Task: estimate the ML-r2SCAN result for orthorhombic Ca<sub>3</sub>Pt<sub>4</sub>Si<sub>4</sub> [Immm, orthorhombic].
Answer: reflectance at a wavelength of 450 nm 46.4 %

Task: estimate the ML-r2SCAN result for tetragonal CaMgSn<sub>6</sub> [P4/mmm, tetragonal].
Answer: reflectance at a wavelength of 450 nm 80.6 %